Approximate values from a learned model for real and hypothetical materials (not first-principles results):

Task: estimate the ML-r²SCAN result for BaAs4Ag in P21/m.
Answer: maximum plasma energy ħω_p 3.3 eV

Task: estimate the ML-r²SCAN result for Ag9In2Bi in P4/mmm.
Answer: maximum plasma energy ħω_p 6.7 eV

Task: estimate the ML-r²SCAN result for VRu4ZnAl2 in P4/mmm.
Answer: maximum plasma energy ħω_p 5.0 eV

Task: estimate the ML-r²SCAN result for BaCo6Ga2Rh2 in P-1.
Answer: maximum plasma energy ħω_p 3.6 eV

Task: estimate the ML-r²SCAN result for Mg2Ga3Ti2 in Cmmm.
Answer: maximum plasma energy ħω_p 4.0 eV

Q: What does ML-r²SCAN give for ScTaRh in Immm?
A: The maximum plasma energy ħω_p is 5.3 eV.

Q: What does ML-r²SCAN give for LaHf5Cu in R-3m?
A: The maximum plasma energy ħω_p is 3.2 eV.

Task: estimate the ML-r²SCAN result for Rh11Cr in Cmmm.
Answer: maximum plasma energy ħω_p 7.0 eV

Task: estimate the ML-r²SCAN result for Ag4PSn in Imma.
Answer: maximum plasma energy ħω_p 5.1 eV

Task: estimate the ML-r²SCAN result for Ca2Pt6As in C2/m.
Answer: maximum plasma energy ħω_p 4.4 eV

Task: estimate the ML-r²SCAN result for Ge8ZnAl2 in C2/m.
Answer: maximum plasma energy ħω_p 2.4 eV

Q: What does ML-r²SCAN give for V2WTa in P4/mmm?
A: The maximum plasma energy ħω_p is 7.0 eV.